Approximate values from a learned model for possibly hypothetical materials:

[ML-r²SCAN+rVV10] Pa2SnTe6 in P-1: estimated bandgap = 0.5 eV
[ML-r²SCAN] DyRuBeSi in P2_1/m (remark: 4f levels left out): estimated bandgap = 0.0 eV
[ML-r²SCAN] Ti2Y3W2N8 in P6_3/mmc: estimated bandgap = 0.0 eV
[ML-r²SCAN+U+rVV10] Ca3Fe6Si2SbO17 in P-1: estimated bandgap = 0.9 eV
[ML-r²SCAN] Ti6Sb2N in P-3m1: estimated bandgap = 0.0 eV
[ML-r²SCAN] Gd3ONSe2 in P42: estimated bandgap = 2.3 eV
[ML-r²SCAN] DySc2Bi in Cmcm (remark: 4f levels left out): estimated bandgap = 0.0 eV
[ML-r²SCAN] Ti4OC4 in Cm: estimated bandgap = 0.0 eV